Estimates, from a fitted model

For each compound: ML-estimated shear modulus G [GPa]; ML-estimated Debye temperature [K]; ML-estimated room-temperature thermal conductivity [W/(cm K)]
AlCr4N3 | 118 650 0.112
MnNbV | 68 400 0.193
FeMoTm | 46.0 270 0.099
AlF₁₅Fe₂Sc₂ | 36.0 450 0.0358
Cd0.08Mg1.92Si0.44Sn0.55Bi0.01 | 36.8 390 0.0273
As₄CdGe₂Zn | 34.2 280 0.0474
InNiTi | 56 330 0.055
C₂Fe₃Ge | 89 500 0.092
Cl₅GeK | 5.3 170 0.0086
Mg2SiH2O5 | 44.0 600 0.063
Ca₀.₁₂Al₁.₉₀₀₈Mn₂.₄₃Ga₀.₀₇₉₂Si₃Fe₀.₄₇O₁₂ | 96 720 0.0415
Zr6Lu6Bi4O27 | 68 390 0.0130
CdO₃Zr | 62 430 0.052
Sr₁.₉₈Li₀.₀₂Ge₀.₈₇Sn₀.₁₃ | 17.5 220 0.0071
NdPdV [I4/mmm] | 22.8 190 0.0482
Cl₃CuNa | 7.6 190 0.0098